# Neural-network predictions for known or invented materials

| Compound | Space group | Method | Volume per atom [Å^3/atom] |
|---|---|---|---|
| TaSb₃Mo₂N₆ | P1̄, #2 | ML-r²SCAN | 14 |
| WCoNbO₇ | Pm, #6 | ML-r2SCAN+U | 12 |
| CaSiN2 | P21/c | ML-r²SCAN | 13 |
| Pd₃Fe₄Co₂ | C2/m, #12 | ML-r²SCAN | 13 |